| formula | space group | theory | result |
|---|---|---|---|
| C<sub>22</sub>H<sub>17</sub>N | C2 | ML-r2SCAN+rVV10 | bulk modulus (K) 9 GPa |
| Ca2 O12 Ta3 W1 | R-3m | ML-r2SCAN+U | hole effective mass along c 9.1 m₀ |
| C1 Ni1 S2 | P6<sub>3</sub>/mmc | ML-r2SCAN | electronic density of states N(E<sub>F</sub>) with SO coupling 0.178 per eV per atom |
| Ga7 Ge1 Ho24 S14 Se2 | Immm | ML-r2SCAN | unscreened Drude plasma frequency ħω_p 2.62 eV |
| La<sub>6</sub>(TeH<sub>2</sub>)<sub>2</sub>C<sub>5</sub> | C2/m | ML-rev-vdW-DF2 | magnetic moment per atom 0.000 μ_B/atom |
| Li<sub>2</sub>MoO<sub>4</sub> (dilithium molybdate) | R-3 | ML-r2SCAN shifted to the HSE06 gap | ideal solar cell efficiency η (thickness L = 0.5 μm, direct absorption) 0.0 % |
| Sr4Al12Cu3Pt | P4/mmm | ML-r2SCAN | interband ε<sub>2</sub> at 0.75 eV 33.3 |
| Cl2 Ni1 O2 Pt1 | R-3m | ML-r2SCAN+rVV10 | maximum on-site magnetic moment 1.64 μB |